Surrogate-model predictions for materials that may not exist:

NiLiSi2O6 clinopyroxene (No. 14), (100) facet, from the bulk band edges / ML-HSE06 / VBM depth below vacuum: 8.37 eV
ZrHfO4 (zirconium hafnium oxide) (No. 13), (010) facet, from the bulk band edges / ML-r2SCAN / VBM depth below vacuum: 8.21 eV